Estimates, from a fitted model

For each compound: ML-estimated forbidden gap [eV]; ML-estimated Young modulus [GPa]; ML-estimated Debye temperature [kelvin]
Lu(CsSe)3: 2.88, 21, 124
Rb2BaNb1.5Ru0.5Se11: 1.21, 29, 162
SrPt(ClO3)4: 3.02, 29, 228
K2ZrTeO6: 3.66, 240, 595
Ba4Bi3S8Cl: 1.43, 53, 209
AlN0.9As0.1: 4.71, 270, 822
RbBi3Te5: 0.17, 39, 148
Ba4PdO6: 1.87, 100, 298
YCl2.2Br0.8: 5.70, 24, 176
SrSnN2: 1.83, 190, 434
Zn7P6H4O24: 5.95, 65, 384
Cd0.01Al0.99Sb0.99O0.01: 1.55, 73, 283
Sb0.1Bi0.9SI: 1.60, 29, 137
Ge0.08Sn0.92S (Pnma): 1.14, 47, 224
Rb2Sn(AuSe2)2: 2.16, 21, 121
ZrCdPdS4: 1.30, 61, 240
Ba4NbTe3O12: 3.33, 76, 277
BaSbS3: 2.16, 41, 208
Zn0.3Ga0.7P0.86S0.14: 2.17, 120, 405
Zn3.94O0.06Ge3: 0.79, 90, 303
ZrS0.7Se1.3: 1.31, 60, 233
Hf3TiO8: 3.71, 250, 474
Rb2ZnGeS2Se1.88O0.12: 2.72, 30, 189
Pb0.5Se0.7Sn0.3Te0.5: 0.33, 38, 149